Output of a DFT surrogate for materials that may not exist.

MgS0.625Te0.375/In0.75Ga0.25As on InP(110) was studied in ML-HSE06 + spin-orbit coupling (remark: this method failed a lab check), where its valence band discontinuity ΔE_v (positive if higher in the first layer) equals -1.1 eV.